ML estimates for possibly hypothetical materials:

GaSCl7 [P1, no. 1] by ML-r2SCAN+U+rVV10 => stiffness coefficient c12 5 GPa
SrMg3ScMnInRh [P3m1, no. 156] by ML-r²SCAN => stiffness coefficient c12 36 GPa
HoVSn [Pnma, no. 62] by ML-r²SCAN => stiffness coefficient c12 56 GPa
Er2CrSb [P2_1/m, no. 11] by ML-r²SCAN => stiffness coefficient c12 45 GPa
HfRhZn11 [C2/m, no. 12] by ML-r²SCAN => stiffness coefficient c12 81 GPa
Zr2VNiPdS14 [P1, no. 1] by ML-r²SCAN => stiffness coefficient c12 17 GPa
ZrSc4Al2PdPt4 [Pn-3] by ML-r²SCAN => stiffness coefficient c12 116 GPa
In2Au3S6 [R32, no. 155] by ML-r²SCAN => stiffness coefficient c12 45 GPa
Hf3ZrN [Pm-3m, no. 221] by ML-r²SCAN => stiffness coefficient c12 101 GPa
Sc4Cu2AgZn [R-3m, no. 166] by ML-r²SCAN => stiffness coefficient c12 65 GPa
Y2Cu4FeSn3 [P-4m2, no. 115] by ML-r²SCAN => stiffness coefficient c12 60 GPa
ScHfCoCu [F-43m, no. 216] by ML-r²SCAN => stiffness coefficient c12 82 GPa
Sc5Al2Ga2N2 [F222, no. 22] by ML-r²SCAN => stiffness coefficient c12 56 GPa
LaPtZnGa [R3m, no. 160] by ML-r²SCAN => stiffness coefficient c12 81 GPa
Sr5Mo3O13 [P2_1, no. 4] by ML-r2SCAN+U => stiffness coefficient c12 59 GPa
KYbN2O7 [P2_1/c, no. 14] by ML-r²SCAN => stiffness coefficient c12 18 GPa